# Properties predicted by machine learning for real and hypothetical materials

At the ML-r²SCAN+rVV10 with HSE06 band edges level, Ca3PN(110) [Pm-3m] contacted by Au(111) [Fm-3m] (remark: this method failed a lab check) shows an Ec − EF at the interface of 1.70 eV.
According to ML-r²SCAN+rVV10 with HSE06 band edges, YAlO3(001) [Pnma] contacted by Ta2N(10-10) [P-31m], lattice match 2 (remark: this method failed a lab check) has an Ec − EF at the interface of 3.07 eV.
According to ML-r²SCAN+rVV10 with HSE06 band edges, TlCl(100) [Pm-3m] contacted by Ru(0001) [P6_3/mmc] (remark: this method failed a lab check) has an Ec − EF at the interface of 0.54 eV.
At the ML-r²SCAN+rVV10 with HSE06 band edges level, CdS(0001)B [P6_3mc] contacted by NiSb2(010) [Pnnm], lattice match 2 (remark: this method failed a lab check) shows an Ec − EF at the interface of 0.54 eV.
According to ML-r²SCAN+rVV10 with HSE06 band edges, YNiBi(110) [F-43m] contacted by Ru2B3(10-10) [P6_3/mmc] (remark: this method failed a lab check) has an Ec − EF at the interface of 0.19 eV.
At the ML-r²SCAN+rVV10 with HSE06 band edges level, Si(111) [Fd-3m] contacted by ZrRu(100) [Pm-3m] (remark: this method failed a lab check) shows an Ec − EF at the interface of 0.44 eV.
According to ML-r²SCAN+rVV10 with HSE06 band edges, CaZn2As2(0001) [P-3m1] contacted by Cu(111) [Fm-3m] (remark: this method failed a lab check) has an Ec − EF at the interface of 0.78 eV.
According to ML-r²SCAN+rVV10 with HSE06 band edges, MgSiN2(010) [Pna2_1] contacted by Fe(110) [Im-3m] (remark: this method failed a lab check) has an Ec − EF at the interface of 2.71 eV.
At the ML-r²SCAN+rVV10 with HSE06 band edges level, BaSb2O6(10-11) [P-31m] contacted by Pt(111) [Fm-3m] (remark: this method failed a lab check) shows an Ec − EF at the interface of 1.70 eV.
At the ML-r²SCAN+rVV10 with HSE06 band edges level, P63/mmc Ti2AlC(0001) on P-3m1 Ge2Sb2Te5(0001) (remark: this method failed a lab check) shows an Ec − EF at the interface of -0.12 eV.
At the ML-r²SCAN+rVV10 with HSE06 band edges level, BaMoO4(101) [I4_1/a] contacted by Co(0001) [P6_3/mmc] (remark: this method failed a lab check) shows an Ec − EF at the interface of 1.27 eV.
At the ML-r²SCAN+rVV10 with HSE06 band edges level, Bi2TeO5(100) [Aem2] contacted by AlTi4N3(0001) [P6_3/mmc] (remark: this method failed a lab check) shows an Ec − EF at the interface of 1.46 eV.